ML-HSE06 gives SrSbAsO6 (space group P312) an optical permittivity ε_opt of 3.15.
ML-r2SCAN+rVV10 predicts that Zr27B41Se32 glass (remark: a learned potential made the glass) has an E-modulus of 88 GPa.
ML-r2SCAN gives the (110) surface of Sr5IrGa2 (space group I4/mcm) a work function of 2.44 eV.
ML-r2SCAN+rVV10 with HSE06 band edges predicts that Rh(001) in contact with spinel-structured ZnGa2O4(001) has a Φ_Bn of 1.39 eV.